Neural-network predictions.

Compound  Symmetry  Functional  Electron effective mass [m_e]
Rb$_2$CeTe$_3$O$_{12}$  R$\bar{3}$m, No. 166  ML-r²SCAN  1.6